Wherever a method is named below, the value is a machine-learned estimate of what it would give, not a calculation or measurement. Some random noise has been added.

Note on interstitial Cl with the Li interstitial as its nearest neighbour in BeO: complex binding energy (sum of the two neutral formation energies minus that of the neutral pair) with surrogate HSE06 is 4.6 eV.
Result for the 1NN complex of one Fe atom in an interstitial position with the Sb_O substitutional defect in monoclinic ZrO2, surrogate HSE06 level, neutral-pair binding energy (positive when the pair is more stable than its separate neutral parts): about 3.0 eV.
Going by surrogate HSE06, the binding energy (neutral pair relative to its separate neutral parts, positive if bound) for Li at an interstitial site immediately neighbouring the O monovacancy in rutile GeO2 should be 0.10 eV.
Surrogate HSE06 pair binding strength (energy by which the neutral pair lies below its separate neutral constituents) for a vacant F site directly beside Mo occupying one Ca site in fluorite CaF2: -0.7 eV.
Estimated neutral complex binding energy for Si on the O sublattice next to vanadium on the Ti sublattice in anatase TiO2 (surrogate HSE06): 1.7 eV.
Result for the V_O defect in the first coordination shell of a single S interstitial in α-quartz SiO2 (remark: all defects neutral), surrogate HSE06 level, defect-defect binding energy: 6.48 eV.
System: bulk hexagonal BN containing Mn substituting for B and the C interstitial as nearest neighbours; functional: surrogate HSE06; complex binding energy (sum of the two neutral formation energies minus that of the neutral pair): 2.2 eV.
If surrogate HSE06 is used for the first-neighbour pair formed by As on the Y sublattice and an interstitial S atom in Y2O3 (Ia-3) (remark: all defects neutral), the resulting pair binding energy is 4.54 eV.
